Surrogate-model predictions

ML-r2SCAN+rVV10 run on Pm-3m MgAu(110) on Cmc21 Bi2SiO5(100) (remark: this method failed a lab check: work of separation) finished: ideal work of separation (W_sep) = 1.72 J/m^2
ML-r2SCAN+rVV10 run on SrPd5(0001) (P6/mmm)/NbIr(110) (P4/mmm) junction finished: ideal work of separation (W_sep) = 4.99 J/m^2
ML-r2SCAN+rVV10 run on TaSi2(10-10) (P6422)/V3Si(100) (Pm-3n) junction finished: ideal work of separation (W_sep) = 4.9 J/m^2
ML-r2SCAN+rVV10 run on Mo2N(001) (I41/amd)/Ca3PN(100) (Pm-3m) junction (remark: this method failed a lab check: work of separation) finished: ideal work of separation (W_sep) = 1.53 J/m^2
ML-r2SCAN+rVV10 run on TiSi(001) (Pnma)/PtGe2(101) (Pnnm) junction finished: ideal work of separation (W_sep) = 2.31 J/m^2
ML-r2SCAN+rVV10 run on P213 PtAl(111) on Pm-3m LaPd3(111) finished: ideal work of separation (W_sep) = 3.05 J/m^2
ML-r2SCAN+rVV10 run on TbAsO4(110) (I41/amd)/SrCaGe(100) (Pnma) junction finished: ideal work of separation (W_sep) = 0.95 J/m^2
ML-r2SCAN+rVV10 run on Cr(111) (Im-3m)/Pd7Se4(010) (P21212) junction finished: ideal work of separation (W_sep) = 3.9 J/m^2
ML-r2SCAN+rVV10 run on ScRh3(100) (Pm-3m)/WO3(001) (P4/nmm) junction (remark: this method failed a lab check: work of separation) finished: ideal work of separation (W_sep) = 1.93 J/m^2
ML-r2SCAN+rVV10 run on Mg(0001) (P63/mmc)/Zr3Si(100) (P42/n) junction finished: ideal work of separation (W_sep) = 2.05 J/m^2
ML-r2SCAN+rVV10 run on YCu5(0001) (P6/mmm)/AlPO4(0001) (P3121) junction (remark: this method failed a lab check: work of separation) finished: ideal work of separation (W_sep) = 1.99 J/m^2
ML-r2SCAN+rVV10 run on YNiBi(110) (F-43m)/ZnSe2(110) (Pa-3) junction finished: ideal work of separation (W_sep) = 2.22 J/m^2
ML-r2SCAN+rVV10 run on CoGe2(110) (Cmce)/TiS2(0001) (P-3m1) junction (remark: this method failed a lab check: work of separation) finished: ideal work of separation (W_sep) = 1.25 J/m^2
ML-r2SCAN+rVV10 run on F-43m InAs(110) on P-4m2 CdZnTe2(112) [zincblende (110)] finished: ideal work of separation (W_sep) = 1.06 J/m^2
ML-r2SCAN+rVV10 run on P63/mmc Mg(10-11) on Cc BiScO3(010) (remark: this method failed a lab check: work of separation) finished: ideal work of separation (W_sep) = 2.22 J/m^2
ML-r2SCAN+rVV10 run on Y(0001) on a TiO2-terminated cubic perovskite-structured BaTiO3(001) substrate (remark: this method failed a lab check: a work of adhesion's change between two substrates) finished: separation work = 3.05 J/m^2